Q: What does ML-r²SCAN+rVV10 give for a-Sr$_{29}$In$_{9.8}$Sn$_{5.8}$O$_{55.4}$ (remark: a learned potential made the glass)?
A: The material density is 5.22 g cm⁻³.

Q: What does ML-r²SCAN+rVV10 give for a-Si$_{34.4}$Ca$_{3}$O$_{44.5}$N$_{18.2}$ (remark: a learned potential made the glass)?
A: The material density is 2.57 g cm⁻³.

Task: estimate the ML-r²SCAN+rVV10 result for amorphous Hf34Al28K19Y19 oxide (remark: a learned potential made the glass).
Answer: material density 5.79 g cm⁻³

Task: estimate the ML-r²SCAN+rVV10 result for a-Si$_{23.3}$Al$_{7.1}$B$_{4.9}$O$_{64.7}$ (remark: a learned potential made the glass).
Answer: material density 2.24 g cm⁻³

Task: estimate the ML-r²SCAN+rVV10 result for a-Si$_{28.7}$Zr$_{4.5}$Al$_{4.1}$O$_{43.3}$N$_{19.4}$ (remark: a learned potential made the glass).
Answer: material density 2.98 g cm⁻³

Q: What does ML-r²SCAN+rVV10 give for a-W$_{16.1}$La$_{11.2}$Bi$_{3}$O$_{69.7}$ (remark: a learned potential made the glass)?
A: The material density is 6.47 g cm⁻³.

Task: estimate the ML-r²SCAN+rVV10 result for amorphous Si48Zr38Ba14 oxynitride with 22% N (remark: a learned potential made the glass).
Answer: material density 4.19 g cm⁻³

Q: What does ML-r²SCAN+rVV10 give for a-Y$_{28.9}$Zn$_{9.6}$Ga$_{3.4}$O$_{58.1}$ (remark: a learned potential made the glass)?
A: The material density is 5.23 g cm⁻³.